Predictions of a model fitted to DFT for real and hypothetical materials (not calculations):

| Crystal | Space group | Case | Method | Remark | Result |
|---|---|---|---|---|---|
| SrCuF4 | I41/a, tetragonal | - | ML-r2SCAN | - | shear modulus 22.6 GPa |
| Fr2RbHPbF8 | P312, trigonal | - | ML-r2SCAN | - | m_h 16.6 m_e |
| TmMgSn | I4/mmm | (101) surface | ML-RPBE | - | O adsorption energy (RPBE) -2.39 eV |
| Fe6SeS2O18 | P2221, orthorhombic | - | ML-r²SCAN+U | - | bulk modulus K 106 GPa |
| CaSb3O8 | Cm, monoclinic | - | ML-PBEsol+U | - | ε_inf 4.77 |
| GdCdH2 | Cmcm | (010) surface | ML-r2SCAN | - | work function φ 3.81 eV |
| P-3m1 Ge2Sb2Te5(0001) on Fm-3m Rb2PbCl6(111) | - | - | ML-r²SCAN+rVV10 with HSE06 band edges | - | valence band offset (Ge2Sb2Te5 relative to Rb2PbCl6) 2.12 eV |
| amorphous SiO2/HfO2 with an oxide layer of 75% Tm and 25% Pa | - | - | ML-r2SCAN | a learned potential made the glass; this method failed a lab check; the HfO2 is largely crystalline | change in threshold voltage -0.142 V |
| La4YThV2S12 | P1, triclinic | - | ML-r2SCAN | without LO-TO splitting | top zone-centre optical mode 358 cm⁻¹ |
| interface between Zr3Si2 and 4H-SiC(0001) | - | - | ML-r²SCAN with HSE06 band edges | this method failed a lab check | E_c − E_F at the interface 0.97 eV |
| Ag2CuAsS4 | Pmn21, orthorhombic | - | ML-r2SCAN | without LO-TO splitting | top zone-centre optical mode 370 cm⁻¹ |
| Ni3In5P | P3m1, trigonal | (01-13)-oriented surface | ML-RPBE | - | DFT-RPBE CO adsorption energy -1.19 eV |
| rock salt-structured ScN(001)/Ag(001) interface | - | - | ML-r²SCAN+rVV10 | this method failed a lab check | separation work 1.06 J/m^2 |
| interface between Pt5Ga3 and CdTe(001) | - | - | ML-r²SCAN with HSE06 band edges | this method failed a lab check | E_c − E_F at the interface 0.42 eV |
| P4/mmm MnGa(001) on I-42d CuGaSe2(101) | - | - | ML-r²SCAN+rVV10 with HSE06 band edges | this method failed a lab check | E_c − E_F at the interface 0.55 eV |
| melt-quenched amorphous (ZnO)0.802(Ta2O5)0.13(SnO2)0.068 | - | - | ML-r2SCAN | a learned potential made the glass | static k value 15.9 |